Values estimated by a neural network for materials that may not exist (not calculations).

Cd4H4Se4IBr3 in Cm
functional: ML-r2SCAN+rVV10
hole effective mass m<sub>p</sub>*: 1.30 m0

amorphous P<sub>7</sub>S<sub>82</sub>Se<sub>11</sub>
functional: ML-r2SCAN+rVV10
remark: a learned potential made the glass
modulus of elasticity in tension: 10.6 GPa

CsIr<sub>4</sub>Al<sub>3</sub>Sb in P4/nmm, (001) slab
functional: ML-r2SCAN+rVV10
electron work function: 1.76 eV

junction between In<sub>0.25</sub>Ga<sub>0.75</sub>Sb<sub>0.1875</sub>P<sub>0.8125</sub> and In<sub>0.125</sub>Al<sub>0.875</sub>P<sub>0.9375</sub>Sb<sub>0.0625</sub>, coherently strained to (110)-oriented AlAs<sub>0.125</sub>P<sub>0.875</sub>
functional: ML-HSE06+SOC
remark: this method failed a lab check
VBO (In<sub>0.25</sub>Ga<sub>0.75</sub>Sb<sub>0.1875</sub>P<sub>0.8125</sub> − In<sub>0.125</sub>Al<sub>0.875</sub>P<sub>0.9375</sub>Sb<sub>0.0625</sub>): 0.77 eV

CaMg<sub>3</sub>Sc<sub>32</sub>Si<sub>36</sub> in P2<sub>1</sub>/m
functional: ML-r2SCAN
predicted electronic band gap: 0.00 eV

La<sub>8</sub>Ga<sub>2</sub>NiMo<sub>3</sub>Rh<sub>4</sub> in Pc, (100) slab
functional: ML-r2SCAN
γ<sub>surf</sub>: 0.94 J m-2

NaLaSb<sub>2</sub>O<sub>7</sub> in Imma, (011) slab
functional: ML-r2SCAN
γ<sub>surf</sub>: 1.38 J m-2

Rb<sub>2</sub>PtI<sub>2</sub>Br<sub>4</sub> in I4/mmm
functional: ML-r2SCAN+rVV10
electron effective mass: 0.35 m0

iron(110) on a FeB-type titanium monoboride (210) substrate
functional: ML-r2SCAN+rVV10
remark: this method failed a lab check
ideal work of separation: 4.45 J m-2

amorphous C84B8Si8 at 2.551 g/cm³
functional: ML-r2SCAN+rVV10
remark: a learned potential made the glass
energy of formation from the elements: 0.55 eV/atom

Cu(001) on ZrO2(001) (baddeleyite structure)
functional: ML-r2SCAN+rVV10 with HSE06 band edges
Schottky barrier Φ<sub>n</sub>: 1.20 eV

thorium ditelluride in P-3m1
functional: ML-r2SCAN and r2SCAN+rVV10
total (electronic + ionic) dielectric constant: 15.6